Values estimated by a neural network for possibly hypothetical materials (not calculations).

| Compound | Symmetry | Theory | Plasmonic quality factor −ε1/ε2 at 633 nm |
|---|---|---|---|
| Al2Au2Sr | I4/mmm | ML-DFT (r2SCAN) | 0.81 |
| Th4GeS3 | P-43m | ML-DFT (r2SCAN) | 0.18 |
| Sn5InZnLa6Ca3 | P1 | ML-DFT (r2SCAN) | 0.00 |
| CuGa3Ti2HfY7 | P4mm | ML-DFT (r2SCAN) | 0.10 |
| MgIn2 | C2/m | ML-DFT (r2SCAN) | 2.45 |
| Bi2SbS | R-3m | ML-r2SCAN+rVV10 | 0.81 |
| Ir2Mg9Y3 | Immm | ML-DFT (r2SCAN) | 0.62 |
| Sn4Zn3RhBi2 | P-4m2 | ML-DFT (r2SCAN) | 0.49 |
| GaIr4Y2Si3 | P-4m2 | ML-DFT (r2SCAN) | 0.08 |
| Hf4Pd3Ag | Pmm2 | ML-DFT (r2SCAN) | 0.21 |
| AuPd4Sn6Ni3Be7 | P-4m2 | ML-DFT (r2SCAN) | 0.31 |
| Sc2Y9La | P4/mmm | ML-DFT (r2SCAN) | 0.22 |
| Rh7Si3 | P63mc | ML-DFT (r2SCAN) | 0.19 |
| Al4Cr4V3Nb | P-3m1 | ML-DFT (r2SCAN) | 0.00 |
| SeZn11In | C2/m | ML-DFT (r2SCAN) | 0.89 |
| Ni12Nd2N7 | P-6 | ML-DFT (r2SCAN) | 0.06 |